Predictions of a model fitted to DFT for possibly hypothetical materials (not simulated directly).

We ran ML-HSE06 on triclinic Zr(Ce₄O₄)(OH)·3H₂O in P-1 and found that its predicted E_gap is 1.27 eV.